Estimated by a model fitted to DFT

At the estimated r2SCAN+rVV10 level, a film of hexagonal Sm (0001) on cubic BeSe (111)A (remark: this method failed a lab check: work of separation) shows a work of separation of 1.9 J/m².

At the estimated r2SCAN+rVV10 level, F-43m VFeSb(100) on Pm-3m SrZrO3(100) shows a work of separation of 1.7 J/m².

At the estimated r2SCAN+rVV10 level, a film of hexagonal CdSe (10$\bar{1}$0) on cubic GeTe (111) shows a work of separation of 0.7 J/m².

According to estimated r2SCAN+rVV10, a film of hexagonal Mg (0001) on rhombohedral CdCl$_{2}$ (0001) (remark: this method failed a lab check: work of separation) has a work of separation of 0.1 J/m².

At the estimated r2SCAN+rVV10 level, a film of hexagonal YSi$_{2}$ (10$\bar{1}$1) on rhombohedral KBrO$_{3}$ (11$\bar{2}$0) (remark: this method failed a lab check: work of separation) shows a work of separation of 2.3 J/m².

According to estimated r2SCAN+rVV10, a film of cubic Ag (100) on SiC (100) [F$\bar{4}$3m] (remark: this method failed a lab check: work of separation) has a work of separation of 2.8 J/m².

According to estimated r2SCAN+rVV10, Sn (100) on top of LaAlO$_{3}$ (10$\bar{1}$4) (remark: this method failed a lab check: a work of adhesion's change between two substrates) has a work of separation of 0.7 J/m².

At the estimated r2SCAN+rVV10 level, a film of rhombohedral BaSiF$_{6}$ (11$\bar{2}$0) on tetragonal Th$_{2}$N$_{2}$Te (101) shows a work of separation of 0.6 J/m².